Within ML-DFT (r2SCAN), CaLaAuS3 in Cmcm is found to have a V/N of 24 Å3/atom.